Values estimated by a neural network.

With ML-r²SCAN+rVV10, we obtain for the Fe(110)/1L-WSSe (S side down) junction a unrelaxed work of separation of 1.40 J/m².

With ML-r²SCAN+rVV10, we obtain for monolayer PdSe2 on Ti2CCl2 a unrelaxed work of separation of 0.22 J/m².

With ML-r²SCAN+rVV10, we obtain for monolayer MoSe2 on Td-WTe2 a unrelaxed work of separation of 0.27 J/m².

Calculations on the Cu₃Au(111)/1L-WSe₂ junction with ML-r²SCAN+rVV10 yield a unrelaxed work of separation of 0.69 J/m².

Calculations on the Ca₂N/1L-WSe₂ junction with ML-r²SCAN+rVV10 yield a unrelaxed work of separation of 1.44 J/m².

With ML-r²SCAN+rVV10, we obtain for the CoSi₂(110)/1L-WSe₂ junction a unrelaxed work of separation of 0.51 J/m².

With ML-r²SCAN+rVV10, we obtain for monolayer GaTe on Ni(111) a unrelaxed work of separation of 1.14 J/m².

Calculations on the Ga(010)/1L-Bi₂Se₃ junction with ML-r²SCAN+rVV10 yield a unrelaxed work of separation of 1.00 J/m².

With ML-r²SCAN+rVV10, we obtain for the Cu(111)/1L-WSe₂ junction a unrelaxed work of separation of 0.78 J/m².

Calculations on the AuIn₂(111)/1L-BiOI junction with ML-r²SCAN+rVV10 yield a unrelaxed work of separation of 0.30 J/m².

Calculations on the Pt₃Sn(111)/1L-GeS junction with ML-r²SCAN+rVV10 yield a unrelaxed work of separation of 1.75 J/m².

Calculations on the Os(101̄0)/1L-GeS junction with ML-r²SCAN+rVV10 yield a unrelaxed work of separation of 3.54 J/m².

With ML-r²SCAN+rVV10, we obtain for the Fe(110)/1L-MoS₂ junction a unrelaxed work of separation of 1.63 J/m².

With ML-r²SCAN+rVV10, we obtain for the IrO₂(110)/1L-PtTe₂ junction a unrelaxed work of separation of 1.19 J/m².

Calculations on the Pb(111)/1L-α-In₂Se₃ (tetrahedral In down) junction with ML-r²SCAN+rVV10 yield a unrelaxed work of separation of 0.33 J/m².

Calculations on the NiTe₂/1L-WSe₂ junction with ML-r²SCAN+rVV10 yield a unrelaxed work of separation of 0.30 J/m².

Calculations on the 1T-TaSe₂/1L-BiOBr junction with ML-r²SCAN+rVV10 yield a unrelaxed work of separation of 0.23 J/m².

With ML-r²SCAN+rVV10, we obtain for the Sb(011̄2)/1L-ZrSe₂ junction a unrelaxed work of separation of 0.36 J/m².

Calculations on the PtTe/1L-PdS₂ junction with ML-r²SCAN+rVV10 yield a unrelaxed work of separation of 0.32 J/m².

Calculations on the Re(101̄0)/1L-GeS junction with ML-r²SCAN+rVV10 yield a unrelaxed work of separation of 3.63 J/m².

Calculations on the Os(101̄0)/1L-PtSe₂ junction with ML-r²SCAN+rVV10 yield a unrelaxed work of separation of 2.44 J/m².

With ML-r²SCAN+rVV10, we obtain for the TiSe₂/1L-HfS₂ junction a unrelaxed work of separation of 0.26 J/m².

Calculations on the Pb(100)/1L-BiOCl junction with ML-r²SCAN+rVV10 yield a unrelaxed work of separation of 0.25 J/m².

Calculations on the Pb(110)/1L-arsenene junction with ML-r²SCAN+rVV10 yield a unrelaxed work of separation of 0.42 J/m².

With ML-r²SCAN+rVV10, we obtain for the Re(0001)/1L-PtTe₂ junction a unrelaxed work of separation of 1.73 J/m².

With ML-r²SCAN+rVV10, we obtain for monolayer Sb2Te3 on Ru(10-11) a unrelaxed work of separation of 3.01 J/m².

Calculations on monolayer BiOI on NiAl(110) with ML-r²SCAN+rVV10 yield a unrelaxed work of separation of 0.29 J/m².

Calculations on the Zn(101̄0)/1L-GaS junction with ML-r²SCAN+rVV10 yield a unrelaxed work of separation of 0.31 J/m².

With ML-r²SCAN+rVV10, we obtain for the RuAl(110)/1L-PtTe₂ junction a unrelaxed work of separation of 1.86 J/m².

Calculations on monolayer SnSe2 on Rh(111) with ML-r²SCAN+rVV10 yield a unrelaxed work of separation of 3.25 J/m².

With ML-r²SCAN+rVV10, we obtain for monolayer WSSe (S side down) on Ir(111) a unrelaxed work of separation of 1.19 J/m².

With ML-r²SCAN+rVV10, we obtain for the Ir(111)/1L-BiOI junction a unrelaxed work of separation of 0.59 J/m².